Estimated by a model fitted to DFT

- α-SnO, Si occupying one O site immediately neighbouring a vacancy left by a missing Sn atom: estimated HSE06 energy released by the reaction Si_O(+4) + v_Sn(-2) → Si_O–v_Sn(+2) 3.89 eV
- diamond cubic Si, interstitial Cr next to interstitial H: ML-estimated HSE06 stabilization energy of the pair in Cr_i(+1) + H_i(-1) → Cr_i–H_i(0) 1.61 eV